amorphous Si40B32Al15Zn13 oxide was studied in ML-r²SCAN with HSE06's shift (remark: a learned potential made the glass; this method failed a lab check), where its predicted E_Tauc equals 5.78 eV.
Within ML-r²SCAN+D3, amorphous Ge0.09Si0.13S0.78 (remark: a learned potential made the glass) is found to have a predicted bandgap without tail states of 2.58 eV.
Within ML-r²SCAN+rVV10 with HSE06 band edges, the IrTe2–single-layer ZrNCl interface (remark: this method failed a lab check) is found to have a ΦBn of 0.45 eV.
the interface of KxAg1−xSbO3 (x = 0.5) with SrSnO3, pseudomorphic on NaTaO3(001) was studied in an ML model of a dielectric-dependent hybrid+SOC (remark: this method failed a lab check), where its Ev(K0.5Ag0.5SbO3) - Ev(SrSnO3) equals 1.17 eV.
Within ML-r2SCAN, a (110) slab of tetragonal Pt2AuO6 [P4_2/mnm] is found to have a surface energy σ of 1.07 J m⁻².
amorphous Hf0.46Al0.36Ge0.18O1.82 was studied in ML-r2SCAN (remark: a learned potential made the glass), where its zero-frequency dielectric constant equals 13.2.
Within ML-r2SCAN, trigonal Sc2Ni3In [P-3m1] is found to have a predicted band-gap energy of 0.00 eV.
Within ML-r2SCAN, amorphous Al0.6Si0.34Sc0.06O1.67 (remark: a learned potential made the glass) is found to have an energy of formation of -3.08 eV/atom.
Within ML-r²SCAN+rVV10 with HSE06 band edges, a tetragonal TiAl3 (001)/1:2 ordered perovskite Ba3MgNb2O9 (11-20) Schottky contact (remark: this method failed a lab check) is found to have a ΦBn of 0.23 eV.
Within an ML model of a dielectric-dependent hybrid+SOC, the interface of PbTiO3 with YScxIn1−xO3 (x = 0.5), pseudomorphic on Ca0.5Pb0.5Zr0.5Ge0.5O3(001) (remark: this method failed a lab check) is found to have an Ev(PbTiO3) - Ev(YSc0.5In0.5O3) of 1.21 eV.
orthorhombic HoNiAl2 [Cmcm] was studied in ML-r2SCAN, where its G equals 65 GPa.
the Al (110)–single-layer BiOBr interface was studied in ML-r²SCAN+rVV10 with HSE06 band edges (remark: this method failed a lab check), where its ΦBn equals -0.51 eV.
Within ML-HSE06+SOC, the interface of AlP with AlP1−xSbx (x = 0.6875), pseudomorphic on InP(001) (remark: this method failed a lab check) is found to have an Ec(AlP0.3125Sb0.6875) - Ec(AlP) of 0.58 eV.
Sc3InSe6 [Fdd2] was studied in ML-r²SCAN+rVV10, where its effective mass of electrons equals 0.73 m0.
H15C16ClO3 [P1] was studied in ML-r²SCAN+rVV10, where its effective mass of a hole (m*h) equals 9.9 m0.
Within ML-r2SCAN, a Ti3Ca gate electrode on ZrO2 (remark: a learned potential made the glass; this method failed a lab check) is found to have an effective work function of the metal on the dielectric of 3.54 eV.